Estimates from a network trained on simulations for known or invented materials (not calculations)

Sn5Hg2SbAs5 [#166], (0001)-oriented surface | ML-r2SCAN | specific surface energy 0.2 J/m2
Ba4Pu3O10 [#14] | ML-r2SCAN (remark: without LO-TO splitting) | maximum zone-center phonon frequency (no LO-TO splitting) 630 cm⁻¹
PrCo3Cu2 [#191], neutral Pr vacancy (V_Pr), Pr-rich growth conditions | ML-r2SCAN | ΔEf 3.2 eV
Al(111)–SrO(001) interface | ML-r²SCAN+rVV10 with HSE06 band edges | Schottky barrier height for electrons 1.2 eV
CaGeN2 [#33] | ML-r2SCAN | static dielectric constant 12
Ti4IrBi2 [#31] | ML-r2SCAN | ΔHf -0.4 eV per atom
Na3PSe4 [#217], (211)-oriented surface, from the bulk band edges | ML-r2SCAN | ionization potential 4.8 eV
O-terminated diamond(001)–V interface | ML-r²SCAN with HSE06 band edges (remark: this method failed a lab check) | Schottky barrier height for electrons 2.9 eV
fcc Rh(111) on top of cubic ZnSe(111)A, fit 3 | ML-r²SCAN+rVV10 (remark: this method failed a lab check) | interface separation energy 1.8 J/m2
PRhMg2 [#59] | ML-r2SCAN | bulk modulus K 96 GPa
amorphous Al1O1.29N0.14 on Ga2AsSb | ML-r²SCAN with hybrid band edges (remark: a learned potential made the glass; this method failed a lab check) | conduction band offset (Al1O1.29N0.14 relative to Ga2AsSb) 2.4 eV
fluorite ThO2(110) on top of monoclinic Cu2SnS3(010) | ML-r²SCAN+rVV10 (remark: this method failed a lab check) | interface separation energy 1.4 J/m2